Estimated by a model fitted to DFT

| Crystal | Functional | Remark | Work of separation [J/m²] |
|---|---|---|---|
| hexagonal Ti3Se4 (11-20)/orthorhombic PdSi (011) | ML-estimated r2SCAN+rVV10 | - | 0.7 |
| CuPd (110)/scheelite-type SrMoO4 (001) stack | ML-estimated r2SCAN+rVV10 | this method failed a lab check: a work of adhesion's change between two substrates | 0.8 |